Surrogate-model predictions

crystal  method  remark  work of separation (WoS) [J/m²]
PtGe(001) (Pnma)/Co2MnSn(100) (Fm-3m) junction  ML-predicted r2SCAN+rVV10  -  3.3
Mg(0001) (P6_3/mmc)/FePt(100) (P4/mmm) junction  ML-predicted r2SCAN+rVV10  -  3.29
Pm-3m Cu3Au(111) on Pnma Fe3C(010)  ML-predicted r2SCAN+rVV10  -  3.45
Al(110) (Fm-3m)/MgCu2(110) (Fd-3m) junction  ML-predicted r2SCAN+rVV10  -  3.12
Cmcm ScGe2(021) on R-3m KDyS2(10-14)  ML-predicted r2SCAN+rVV10  this method failed a lab check: work of separation  0.78
YAg(100) (Pm-3m)/TaON(100) (P2_1/c) junction  ML-predicted r2SCAN+rVV10  this method failed a lab check: work of separation  3.38
Pnma MoO3(100) on Cmc21 Cs2S3(010)  ML-predicted r2SCAN+rVV10  -  0.57
Pm-3m HoMg(110) on R-3m Y2C(0001)  ML-predicted r2SCAN+rVV10  -  1.84
Fd-3m ScNi2(110) on Pm-3m SrZrO3(100)  ML-predicted r2SCAN+rVV10  this method failed a lab check: work of separation  2.55
PrCd(100) (Pm-3m)/WSe2(0001) (P6_3/mmc) junction  ML-predicted r2SCAN+rVV10  this method failed a lab check: work of separation  1.14
Fm-3m Rh(100) on Fm-3m TiN(100)  ML-predicted r2SCAN+rVV10  -  3.05
Bi2Te2Se(0001) (R-3m)/ZnS(0001)A (P6_3mc) [4H polytype] junction  ML-predicted r2SCAN+rVV10  -  0.35
RbSmS2(0001) (R-3m)/GaSb(111)B (F-43m) junction  ML-predicted r2SCAN+rVV10  -  0.57
P-3m1 Sb2Te(0001) on Cmcm CsCuO(010)  ML-predicted r2SCAN+rVV10  this method failed a lab check: work of separation  0.32
P63/mmc Os(10-10) on P-4m2 AlGaAs2(112) [zincblende (110)]  ML-predicted r2SCAN+rVV10  this method failed a lab check: work of separation  2.67
SrMg(100) (Pm-3m)/Mn5Ge3(10-10) (P6_3/mcm) junction  ML-predicted r2SCAN+rVV10  -  2.04
Pnna BiTaO4(010) on P63/mmc K3As(0001)  ML-predicted r2SCAN+rVV10  -  1.42
Fm-3m Rh(100) on Fm-3m NiSi2(111)  ML-predicted r2SCAN+rVV10  -  4.63
Cmcm ScGe(111) on P-3m1 BaMg2Sb2(0001)  ML-predicted r2SCAN+rVV10  this method failed a lab check: work of separation  1.01
KBrO3(11-20) (R3m)/NdS2(100) (P2_1/c) junction  ML-predicted r2SCAN+rVV10  -  0.76
Fm-3m Ni(100) on Fm-3m CaF2(111)  ML-predicted r2SCAN+rVV10  this method failed a lab check: work of separation  0.58
V3B2(201) (P4/mbm)/Cu(110) (Fm-3m) junction  ML-predicted r2SCAN+rVV10  -  3.87
GaAs(110) (F-43m)/B6As(10-11) (R-3m) junction  ML-predicted r2SCAN+rVV10  -  1.84
ThIr5(11-21) (P6/mmm)/YRh2(111) (Fd-3m) junction  ML-predicted r2SCAN+rVV10  -  4.38
InNbO4(010) (P2/c)/LiZnN(110) (F-43m) junction  ML-predicted r2SCAN+rVV10  -  1.44
Ti2GaN(0001) (P6_3/mmc)/YSi2(11-20) (P6/mmm) junction  ML-predicted r2SCAN+rVV10  -  3.22
Ti2N(111) (P4_2/mnm)/Pt(110) (Fm-3m) junction  ML-predicted r2SCAN+rVV10  -  5.67
YP(100) (Fm-3m)/IrO2(110) (P4_2/mnm) junction  ML-predicted r2SCAN+rVV10  -  2.02
Mo2N(001) (I4_1/amd)/HfGeO4(001) (I4_1/a) junction  ML-predicted r2SCAN+rVV10  this method failed a lab check: work of separation  1.87
Hf2N2S(0001) (P-3m1)/AlSb(110) (F-43m) junction  ML-predicted r2SCAN+rVV10  -  0.62
ZrPtGe(100) (Pnma)/Nb3Au(110) (Pm-3n) junction  ML-predicted r2SCAN+rVV10  -  4.36
P63mc GaN(10-10) on P212121 GeF2(101)  ML-predicted r2SCAN+rVV10  -  1.24